Estimates, from a fitted model

Columns: ML-estimated fundamental gap [electronvolts]; ML-estimated melting point [K]; ML-estimated thermal conductivity [W/(m K)]; ML-estimated Debye characteristic temperature [K]
HgSeCl | 2.36 630 0.56 140
Si0.1Sn0.9Se2 | 1.27 865 2.6 170
Li2MgSnS4 (space group Pc) | 3.21 1217 4.3 310
CaPbSe3 | 1.05 1090 0.8 180
RbGaSe2 (space group No. 140) | 2.72 1057 1.4 180
RbZr0.25Mo1.75O6 | 3.20 1095 1.5 260
Y4V2Br2O13 | 3.02 1607 2.6 380
Li2SnMo0.3S0.7O6 | 3.87 1130 2.2 440